According to ML-r2SCAN+U+rVV10, Ni2OsO2F8 [P2/c] has a CBM effective mass of 20 m_e.
At the ML-r2SCAN+rVV10 level, Na₂AgAsCl₆ [No. 11] shows a CBM effective mass of 0.9 m_e.
At the ML-r2SCAN+rVV10 level, Ga₄As₄H₄ICl₃ [No. 1] shows a CBM effective mass of 0.27 m_e.
According to ML-r2SCAN+rVV10, LiSrClBr₂ [No. 8] has a CBM effective mass of 0.5 m_e.
At the ML-r2SCAN+U level, MgGe₂VO₆ [No. 14] shows a CBM effective mass of 0.4 m_e.
According to ML-DFT (r2SCAN), SeO₃ [No. 182] has a CBM effective mass of 0.3 m_e.
According to ML-r2SCAN+rVV10, C₁₀H₁₄BrNO₃ [No. 4] has a CBM effective mass of 7 m_e.
According to ML-DFT (r2SCAN), Na₂Al₃Ga₃S₁₀ [No. 46] has a CBM effective mass of 0.4 m_e.
According to ML-r2SCAN+rVV10, K₂ReF₂Cl₄ [No. 12] has a CBM effective mass of 17 m_e.
According to ML-DFT (r2SCAN), Ca₃Ga₂(HBO₃)₆ [No. 148] has a CBM effective mass of 0.6 m_e.
According to ML-r2SCAN+rVV10, GaSiTe₃ [No. 12] has a CBM effective mass of 0.4 m_e.
According to ML-r2SCAN+rVV10, RbSnBrCl₂ [No. 11] has a CBM effective mass of 0.7 m_e.
At the ML-r2SCAN+rVV10 level, C₁₄H₁₀N₂O₄PtS₄ [No. 2] shows a CBM effective mass of 4 m_e.
At the ML-DFT (r2SCAN) level, Li₂ScMn₄FeO₁₁ [No. 2] shows a CBM effective mass of 1.7 m_e.
At the ML-DFT (r2SCAN) level, BaSr₂IF₅ [No. 129] shows a CBM effective mass of 0.5 m_e.
At the ML-HSE06 with spin-orbit coupling where it matters, over all directions level, NaSr₃TaO₆ [No. 167] (carriers: electrons) shows a CBM effective mass of 1.1 m_e.
At the ML-DFT (r2SCAN) level, Zr₃N₄ [No. 220] shows a CBM effective mass of 0.4 m_e.
According to ML-DFT (r2SCAN), LaWN3 [Ama2] has a CBM effective mass of 0.6 m_e.
According to ML-r2SCAN+rVV10, C₂₀H₁₃ClO₃ [No. 2] has a CBM effective mass of 8 m_e.
According to ML-r2SCAN+rVV10, Fr₆Na₂In₃AgBr₁₈ [No. 2] has a CBM effective mass of 0.4 m_e.
At the ML-r2SCAN+U level, Zn₃O₂(BO₃) [No. 55] shows a CBM effective mass of 1.3 m_e.
According to ML-DFT (r2SCAN), Sc₂Hf₅O₁₃ [No. 2] has a CBM effective mass of 3 m_e.
According to ML-r2SCAN+rVV10, AgHgPCl₆ [No. 5] has a CBM effective mass of 0.9 m_e.
At the ML-DFT (r2SCAN) level, Y₄Cd₆MnS₁₀ [No. 62] shows a CBM effective mass of 0.6 m_e.
At the ML-DFT (r2SCAN) level, Rb₄Sr₈Ta₃As₉O₄₀ [No. 4] shows a CBM effective mass of 0.7 m_e.
According to ML-r2SCAN+rVV10, Ba3Mg2Zn2B6O16 [R3m] has a CBM effective mass of 0.5 m_e.
According to ML-DFT (r2SCAN), Ba7PdAl16O32 [P1] has a CBM effective mass of 21 m_e.
According to ML-r2SCAN+rVV10, K₂MnHf₂Se₆ [No. 12] has a CBM effective mass of 0.9 m_e.
According to ML-HSE06 with spin-orbit coupling where it matters, over all directions, Ti₄As₂O₁₁ [No. 15] has a CBM effective mass of 1.8 m_e.
According to ML-DFT (r2SCAN), SrCaV₂O₇ [No. 62] has a CBM effective mass of 6 m_e.
At the ML-DFT (r2SCAN) level, Ba₄Mo₃Se₇ [No. 225] shows a CBM effective mass of 1.5 m_e.
At the ML-r2SCAN+rVV10 level, HgBe4Te5 [P-3m1] shows a CBM effective mass of 0.4 m_e.